According to ML-r²SCAN, Hf5Ta11N5O4 (P-3m1) has a compression modulus of 250 GPa.